Source of all values: a machine-learned model estimating the named method's output, not calculations or measurements. Some random noise has been added.

The table lists the ML-r2SCAN+rVV10 relaxed interfacial work of separation for Pd(111) on RuO2(110) (rutile structure) with Cl at a coverage of 0.58 ML trapped beneath the film (remark: this method has passed no lab check, and failed one on pairs that react) as about 0.9 J/m2.
If you need the relaxed film-substrate work of separation for calcium hexaboride-type LaB6(111) coated with Pb(001), with 1.1e15 C atoms per square centimetre at the boundary (remark: this method has passed no lab check, and failed one on pairs that react), ML-r2SCAN+rVV10 gives 0.8 J/m².
The predicted segregation energy (final minus initial energy as the dopant leaves the semiconductor interior for the best interface site) for interstitial Nb at the interface of Ge(111) with an overlayer of ZrGe2 (remark: an idealized interface), using ML-r2SCAN, is -2.58 eV.
Q: What is the ML-HSE06 pairwise binding energy for the C_i defect paired with N at a site normally held by S at nearest-neighbour distance in bulk 2H-WS2 (remark: all defects neutral)? A: 1.6 eV.
The ML-r2SCAN number for the bulk-to-interface transfer energy (dopant energy at the best interface site minus that in the semiconductor) of the Bi_Si substitutional defect at an interface site in the amorphous Sc0.6La0.4O1.5/Si(001) stack (remark: an idealized interface; a learned potential made the glass) is -0.4 eV.
The entry for the Pt/Si(111) interface with a single Mn interstitial (remark: an idealized interface) records the ML-r2SCAN dopant segregation energy as -1.6 eV.
Going by ML-HSE06, the vacancy-dopant cluster binding energy (amount by which the neutral cluster lies below all its isolated neutral parts) for a complex of one vacancy and two Mg and two B on adjoining lattice sites in Ge (Fd-3m) should be 2.0 eV.
The ML-HSE06 value of the binding energy of the added interstitial for an interstitial Ru atom trapped by the S3V cluster in silicon (remark: all defects neutral) is 1.1 eV.
The ML-r2SCAN data give the relaxed work of separation (impurity left on the energetically preferred surface) for the W(110)/orthorhombic perovskite-type YAlO3(010) interface with 4.6 P atoms per square nanometre (remark: not checked against measurements) as about 1.53 J/m2.
ML-HSE06 puts the neutral-pair binding energy (positive when the pair is more stable than its separate neutral parts) for the nearest-neighbour pair of one Cd atom in place of a host Ge atom and H occupying one Ge site in germanium at about 1.6 eV.
In the case of the CuZn(110)-on-TaSi2(11-21) (C40 structure) interface carrying 6.9 atoms/nm² of C (remark: this method has passed no lab check, and failed one on pairs that react), the relaxed work of separation from ML-r2SCAN+rVV10 is about 2.4 J/m2.
At the ML-r2SCAN level, the interface segregation energy for the Os/Si(110) heterointerface hosting one Ga atom in place of a host Si atom (remark: an idealized interface) is -1.2 eV.
Going by ML-HSE06, the association energy (energy released on pairing, with all species neutral) for the Sc_i defect and O on the Ge sublattice on neighbouring sites in SiGe (F-43m) should be 2.4 eV.
Using ML-HSE06, we find that the neutral complex binding energy for Pt on the Si sublattice adjacent to Na on the Ge sublattice in SiGe, ordered as zinc blende (the real alloy is random) is 1.4 eV.
For a system consisting of C occupying one Ge site at the boundary between Ge(111) and a film of Pt (remark: an idealized interface), the ML-r2SCAN segregation energy per atom (most stable interface position minus a position inside the semiconductor) is -0.74 eV.
